Rough figures, taken from calculations and perturbed at random

Within approximate HSE06, an interstitial H atom directly beside substitutional Ti on the Mg site in rock-salt MgO is found to have a ε(+2/+1) referenced to the valence band edge of 3.41 eV.